Estimated by a model fitted to DFT

With estimated HSE06, we obtain for the Na-La pair (Na_i–La_Zr) in baddeleyite (zirconium oxide) a binding energy of the complex (E_F at midgap, positive = bound) of 0.35 eV.
Calculations on the Fe-Hf pair (Fe_i–Hf_Ga) in beta-gallia with surrogate HSE06 yield a binding energy of the complex (neutral pair from neutral constituents, positive = bound) of 0.1 eV.
With ML-HSE06, we obtain for the N-vacancy pair (N_i–V_Si) in diamond cubic elemental silicon a binding energy of the complex ((V_Si–N_i)^{•} from V_Si^{×} + N_i^{•}, positive = bound) of 2.62 eV.
With estimated HSE06, we obtain for La on Be's site next to a vacancy of O in wurtzite BeO [P63mc] a binding energy of the complex ((La_Be–V_O)′′′ from La_Be′ + V_O′′, positive = bound) of 5.62 eV.
Calculations on the Fe-Zr pair (Fe_i–Zr_Al) in alpha-aluminium oxide with estimated HSE06 yield a binding energy of the complex ((Zr_Al–Fe_i)^{••••} from Zr_Al^{•} + Fe_i^{•••}, positive = bound) of -1.21 eV.
With ML-predicted HSE06, we obtain for the N-La pair (N_i–La_Ti) in anatase (titanium(IV) oxide) a binding energy of the complex (neutral pair from neutral constituents, positive = bound) of 1.66 eV.
Calculations on the Y-O pair (Y_Si–O_N) in β-trisilicon tetranitride with ML-HSE06 yield a binding energy of the complex ((O_N–Y_Si)^{×} from O_N^{•} + Y_Si′, positive = bound) of 1.9 eV.
Calculations on the P-C pair (P_Ga–C_Sb) in cubic gallium(III) antimonide with estimated HSE06 yield a binding energy of the complex ((C_Sb–P_Ga)^{•} from C_Sb′ + P_Ga^{••}, positive = bound) of 0.35 eV.
Calculations on Hf on Y's site next to Zn on Y's site in cubic Y2O3 [Ia-3] with ML-HSE06 yield a binding energy of the complex ((Hf_Y–Zn_Y)^{•} from Hf_Y^{•} + Zn_Y^{×}, positive = bound) of 0.28 eV.
Calculations on the O-P pair (O_i–P_Hf) in monoclinic hafnium dioxide [P21/c] with estimated HSE06 yield a binding energy of the complex ((P_Hf–O_i)^{••} from P_Hf^{•} + O_i^{•}, positive = bound) of 0.5 eV.
With ML-estimated HSE06, we obtain for Fe on Zr's site next to a vacancy of Hf in HfZrO4 [Pc] (an ordered alloy) a binding energy of the complex ((Fe_Zr–V_Hf)′′ from Fe_Zr′ + V_Hf′, positive = bound) of 0.32 eV.
With ML-estimated HSE06, we obtain for the Li-La pair (Li_i–La_Zn) in wurtzite zinc monoxide a binding energy of the complex ((La_Zn–Li_i)^{••} from La_Zn^{•} + Li_i^{•}, positive = bound) of -0.37 eV.
With ML-predicted HSE06, we obtain for the Zn-S pair (Zn_C–S_Si) in 4H-carborundum a binding energy of the complex (E_F at the VBM, positive = bound) of 0.91 eV.
With ML-predicted HSE06, we obtain for a defect pair of a vanadium interstitial and B replacing Al in wurtzite aluminium nitride a binding energy of the complex ((B_Al–vanadium_i)^{×} from B_Al^{×} + vanadium_i^{×}, positive = bound) of 1.22 eV.
Calculations on Co on C's site next to interstitial Cl in C [Fd-3m] with ML-estimated HSE06 yield a binding energy of the complex (E_F at the VBM, positive = bound) of 0.48 eV.
Calculations on Ga on Si's site next to I on O's site in α-quartz SiO2 [P3221] with estimated HSE06 yield a binding energy of the complex ((Ga_Si–I_O)^{••} from Ga_Si^{×} + I_O^{••}, positive = bound) of 3.04 eV.
Calculations on C on B's site next to interstitial F in h-BN [P63/mmc] with ML-predicted HSE06 yield a binding energy of the complex ((C_B–F_i)^{×} from C_B^{•} + F_i′, positive = bound) of 1.81 eV.
With estimated HSE06, we obtain for Ba on Mg's site next to Be on Mg's site in MgO [Fm-3m] a binding energy of the complex (neutral pair from neutral constituents, positive = bound) of 0.73 eV.
With ML-predicted HSE06, we obtain for the Mg-Cl pair (Mg_Ga–Cl_P) in 3C-gallium monophosphide a binding energy of the complex (neutral pair from neutral constituents, positive = bound) of 2.57 eV.
Calculations on the Zn-C pair (Zn_Ge–C_Ge) in rutile germanium oxide with ML-estimated HSE06 yield a binding energy of the complex (E_F at midgap, positive = bound) of 0.57 eV.
Calculations on the N-As pair (N_i–As_O) in C-type scandium(III) oxide with ML-predicted HSE06 yield a binding energy of the complex ((As_O–N_i)^{•••••••} from As_O^{•••••} + N_i^{••}, positive = bound) of -1.22 eV.
With ML-predicted HSE06, we obtain for a vacancy of La next to interstitial Na in hexagonal La2O3 [P-3m1] a binding energy of the complex ((V_La–Na_i)^{×} from V_La′ + Na_i^{•}, positive = bound) of 1.49 eV.
Calculations on the K-Cr pair (K_i–Cr_i) in diamond-cubic germanium with surrogate HSE06 yield a binding energy of the complex ((Cr_i–K_i)^{•} from Cr_i^{×} + K_i^{•}, positive = bound) of 0.37 eV.
With ML-predicted HSE06, we obtain for the Ga-S pair (Ga_i–S_As) in zinc-blende gallium monoarsenide a binding energy of the complex ((S_As–Ga_i)^{×} from S_As^{•} + Ga_i^{•} + 2 e⁻, positive = bound) of 0.53 eV.